Estimated by a model fitted to DFT

surrogate HSE06 run on ferroelectric orthorhombic HfO2, substitutional Zr on the Hf site paired with I substituting for O at nearest-neighbour distance (remark: shallow levels aren't counted) finished: transition level above valence band (+1/-1) = 5.02 eV
ML-HSE06 run on sapphire (Al2O3), Al vacancy beside Be substituting for Al (remark: shallow levels aren't counted) finished: transition level above valence band (0/-1) = 1.48 eV